Compound	Symmetry	System	Theory	Remark	Result
CuGaMoO₅	P1̄	-	ML-r2SCAN	-	electron density of states mass 4.0 m_e
Cu₈Fe₄Y	I4/mmm	-	ML-r2SCAN	-	reflectance (633 nm) 59.8 %
Ga₃In₂La₆Sc₁₀Zr₆	C2/m	-	ML-r2SCAN	-	interband ε2 (3 eV) 11.8
AlFeMo₂O₈Zn₂	Pmma	-	ML-r2SCAN+U	-	density 5.74 g/cm³
GePdS₃	C2/m	Fe substituting for Ge	ML-r2SCAN+rVV10, against HSE06's band edges	-	defect's deepest level, from the nearer band edge 0.86 eV
AlAu₂CaNi₂	P2₁2₁2	-	ML-r2SCAN	-	reflectance (650 nm) 59.8 %
amorphous In₂O₃-HfO₂-Ga₂O₃-Ta₂O₅ (25.6 mol% In₂O₃, 13.5 mol% Ga₂O₃ and 11.3 mol% Ta₂O₅, balance HfO₂)	-	-	ML-r2SCAN+rVV10	a learned potential made the glass	mean bond length 2.073 Å
RuGe	Pnma	-	ML-r2SCAN	-	reflectance (dip in reflectance) 44.0 %
Bi₂Hf₃Mg₃Te₁₂	Pca2₁	-	ML-r2SCAN+rVV10 and r2SCAN	-	largest longitudinal e 0.40 C/m²
AsNiO₄Sb	Pmc2₁	at 300 K	ML-r2SCAN+U	-	lattice thermal conductivity in 100 nm grains 2.42 W/(m K)
KTlSn2F6	P-1	-	ML-r2SCAN shifted to the HSE06 gap	-	birefringence at 589 nm 0.100
Cu2BaSiS4	I-42m	-	ML-r2SCAN	-	hole mass (in the ab plane) 0.97 m_e
BaGa₂Ge₂O₈	C2/c	-	ML-r2SCAN	-	elastic constant (C66) 23.9 GPa
Ba₃LiN₂O₂	P2₁/m	-	ML-PBEsol	-	density 5.40 g/cm³
ordered Zr₀.₇₅Ti₀.₂₅N	R3̄m	-	ML-r2SCAN	-	Debye temperature of the mean phonon frequency 657 K
CaLa₁₀Mg₂P₂Rh₆	R3̄	-	ML-r2SCAN	-	elastic constant (C44) 18.7 GPa
Cs₃NaTe₆U₂	P1̄	-	ML-r2SCAN+rVV10	-	net magnetic moment 0.228 μB/atom
MgS₄W	C2/c	at 300 K	ML-r2SCAN+rVV10	-	median speed (heat carriers) 2.22 km/s
junction between Ga₀.₆₂₅In₀.₃₇₅As and Al₀.₆₂₅Ga₀.₃₇₅As₀.₅Sb₀.₅, strained to In₀.₂₅Ga₀.₇₅As (001)	-	-	ML-HSE06 + SOC	-	predicted first layer's gap 0.76 eV
Ca5Al2Si3O14	P1	at 300 K	ML-r2SCAN	-	frequency below which heat is carried (90%) 336 cm-1
RuTa3S8	P-6	-	ML-r2SCAN+rVV10	-	states at the Fermi level 0.284 per eV per atom
O₆PdSbSc	P3̄1c	-	ML-r2SCAN+U shifted to the HSE06 gap	-	efficiency of an ideal solar cell 0.5 μm thick by direct absorption 1.3 %
B₆CuHf₄Si	P6̄m2	-	ML-r2SCAN	-	Young's modulus 393 GPa
CsFeSe2	C2/c	-	ML-r2SCAN+rVV10	-	zero point energy 24.1 meV/atom
LuMnO₆Si₂	C2/c	-	ML-r2SCAN+U	-	largest spin moment within a sphere 4.19 μB
Ca₃Cd₈Co₉Os	Cmmm	-	ML-r2SCAN	-	net magnetic moment 0.547 μB/atom
Ag₆Cu₄Pd₅Sr₄	P3̄	-	ML-r2SCAN	-	reflectance (450 nm) 47.7 %
lutetium (0001) with a tantalum hemicarbide (0001) overlayer	-	-	ML-r2SCAN+rVV10	-	contact potential 1.47 eV
Sc6Au3Sn	C2/m	-	ML-r2SCAN	-	net magnetic moment 0.003 μB/atom
Na2Sn2Si2O9	Pbcn	-	ML-r2SCAN shifted to the HSE06 gap	-	predicted onset above band gap 0.574 eV
Lu3AlO6	Cmc21	at 300 K	ML-r2SCAN	-	median speed (heat carriers) 2.70 km/s
Ta3NbAlIn3O16	Pnc2	at 300 K	ML-r2SCAN	-	median lifetime (heat carriers) 10.4 ps